# Properties predicted by machine learning (not simulated directly)

Calculations on Te3Pb4I2 in P1 with ML-r²SCAN+D4 yield a net magnetic moment of 0.000 μB/atom.
Calculations on CrBa2S4 in C2/m with ML-r²SCAN+rVV10 yield a net magnetic moment of 0.003 μB/atom.
Calculations on NaFeSi in Pnma with ML-r2SCAN yield a net magnetic moment of 0.000 μB/atom.
Calculations on Li2Co3 in P4/mmm with ML-r2SCAN yield a net magnetic moment of 0.986 μB/atom.